Estimates for ideal, clean interfaces

Within ML-estimated r²SCAN+rVV10, zinc silicon arsenide (100) (I-42d) on thulium oxyiodide (001) (P4/nmm) is found to have an interface separation energy of 0.21 J m⁻².

Ca(111) on Si-ended RuSi(111) (caesium chloride structure) was studied in ML-estimated r²SCAN+rVV10 (remark: this method has passed no lab check, and failed one on pairs that react), where its work of interfacial separation per unit area equals 2.79 J m⁻².